Q: What does ML-DFT-r2SCAN give for La3PO6 [Pa-3]?
A: The modulus of rigidity (G) is 34.3 GPa.

Task: estimate the ML-DFT-r2SCAN result for BiCuO2 [Immm].
Answer: modulus of rigidity (G) 19.2 GPa

Task: estimate the ML-DFT-r2SCAN result for Rh5Al2As [Pbam].
Answer: modulus of rigidity (G) 85 GPa

Q: What does ML-DFT-r2SCAN give for MgFe2S4 [Ama2]?
A: The modulus of rigidity (G) is 15.3 GPa.

Q: What does ML-DFT-r2SCAN give for Zr6IrGe2 [P-62m]?
A: The modulus of rigidity (G) is 60 GPa.

Q: What does ML-DFT-r2SCAN give for ordered ScMg1.5Hg1.5 [P63/mcm]?
A: The modulus of rigidity (G) is 27.8 GPa.

Q: What does ML-r2SCAN+rVV10 give for La3Ni2Al3 [Cmcm]?
A: The modulus of rigidity (G) is 17.7 GPa.

Q: What does ML-r2SCAN+rVV10 give for Pt5Ir8Si8 [I4/mmm]?
A: The modulus of rigidity (G) is 93 GPa.

Task: estimate the ML-r2SCAN+U result for MnBSbRhO6 [R-3].
Answer: modulus of rigidity (G) 73 GPa

Q: What does ML-DFT-PBEsol give for Zr4As3P [R-3m]?
A: The modulus of rigidity (G) is 74 GPa.

Task: estimate the ML-DFT-r2SCAN result for Ca4MnZn3AgGe5 [P-3].
Answer: modulus of rigidity (G) 38.6 GPa

Task: estimate the ML-r2SCAN+rVV10 result for Pt3TlAs [P4/nmm].
Answer: modulus of rigidity (G) 44.1 GPa

Q: What does ML-DFT-r2SCAN give for BeWN2 [R3m]?
A: The modulus of rigidity (G) is 199 GPa.

Task: estimate the ML-r2SCAN+rVV10 result for Hf2Zn3Cu2Au3 [Fm-3m].
Answer: modulus of rigidity (G) 33.4 GPa

Q: What does ML-DFT-r2SCAN give for BaPdHfSe3 [Cmcm]?
A: The modulus of rigidity (G) is 28.9 GPa.

Q: What does ML-DFT-r2SCAN give for ordered Ba0.75Sr0.25O [P4/mmm]?
A: The modulus of rigidity (G) is 41.0 GPa.